Machine-learning estimates, not calculations

surrogate HSE06 gives the first-neighbour pair formed by the Mn_Al substitutional defect and one Na atom in place of a host Al atom in wurtzite AlN (remark: shallow levels aren't counted) a charge transition level (-1/-2) below the conduction band minimum of 3.2 eV.
surrogate HSE06 predicts that a carbon interstitial paired with an iron interstitial in c-Si (remark: shallow levels aren't counted) has a 0/-1 level below the conduction band minimum of 0.1 eV.
estimated HSE06 predicts that a vanadium substitutional on silicon adjacent to a tin substitutional on germanium in zincblende SiGe (an ordered alloy) (remark: shallow levels aren't counted) has a transition level below conduction band (0/-1) of 0.42 eV.
ML-predicted HSE06 gives substitutional As on the O site directly beside a single Mn interstitial in θ-Al2O3 (remark: shallow levels aren't counted) a E_C − ε(+2/+1) of 4.05 eV.